Surrogate-model predictions

Formula  Theory  Remark  Work of separation per unit area [J m⁻²]
film of cubic NiAl(110) on SiO<sub>2</sub>(100) (I-42d)  ML-r²SCAN+rVV10  this method failed a lab check: work of separation  2.16
film of trigonal SrMg<sub>2</sub>As<sub>2</sub>(10-11) on rhombohedral RbTbSe<sub>2</sub>(10-11)  ML-r²SCAN+rVV10  -  0.65